BiOI monolayer on a ZrSiTe electrode was studied in ML-r²SCAN+rVV10 with HSE06 band edges (remark: this method failed a lab check), where its φBn equals 0.10 eV.
Within ML-r²SCAN+rVV10 with HSE06 band edges, monolayer HfSe2 on Ta(110) (remark: this method failed a lab check) is found to have a φBn of 0.30 eV.
Bi₂Se₃ monolayer on a Td-MoTe₂ electrode was studied in ML-r²SCAN+rVV10 with HSE06 band edges (remark: this method failed a lab check), where its φBn equals -0.47 eV.
SnS monolayer on an AuIn₂(111) electrode was studied in ML-r²SCAN+rVV10 with HSE06 band edges (remark: this method failed a lab check), where its φBn equals 0.83 eV.
BiOBr monolayer on a Pd(100) electrode was studied in ML-r²SCAN+rVV10 with HSE06 band edges (remark: this method failed a lab check), where its φBn equals -0.23 eV.
Within ML-r²SCAN+rVV10 with HSE06 band edges, monolayer BiOBr on IrTe2 (remark: this method failed a lab check) is found to have a φBn of 0.17 eV.
Within ML-r²SCAN+rVV10 with HSE06 band edges, BiOI monolayer on a Td-WTe₂ electrode (remark: this method failed a lab check) is found to have a φBn of -0.10 eV.
TiS₃ monolayer on a Cu(100) electrode was studied in ML-r²SCAN+rVV10 with HSE06 band edges (remark: this method failed a lab check), where its φBn equals 0.20 eV.
monolayer ZrS3 on MoSi2(110) was studied in ML-r²SCAN+rVV10 with HSE06 band edges (remark: this method failed a lab check), where its φBn equals 0.10 eV.
PtSe₂ monolayer on a Sc(10-10) electrode was studied in ML-r²SCAN+rVV10 with HSE06 band edges (remark: this method failed a lab check), where its φBn equals 1.64 eV.
MoSe₂ monolayer on a RuO₂(110) electrode was studied in ML-r²SCAN+rVV10 with HSE06 band edges (remark: this method failed a lab check), where its φBn equals 1.40 eV.
Bi₂Se₃ monolayer on an Al(100) electrode was studied in ML-r²SCAN+rVV10 with HSE06 band edges (remark: this method failed a lab check), where its φBn equals -0.80 eV.
WS₂ monolayer on a RuAl(110) electrode was studied in ML-r²SCAN+rVV10 with HSE06 band edges (remark: this method failed a lab check), where its φBn equals 0.84 eV.
Within ML-r²SCAN+rVV10 with HSE06 band edges, ZrS₃ monolayer on a PdTe₂ electrode (remark: this method failed a lab check) is found to have a φBn of 0.25 eV.
WSi₂N₄ monolayer on a Sn(101) electrode was studied in ML-r²SCAN+rVV10 with HSE06 band edges (remark: this method failed a lab check), where its φBn equals 1.09 eV.
MoSi₂N₄ monolayer on a TiSe₂ electrode was studied in ML-r²SCAN+rVV10 with HSE06 band edges (remark: this method failed a lab check), where its φBn equals 1.79 eV.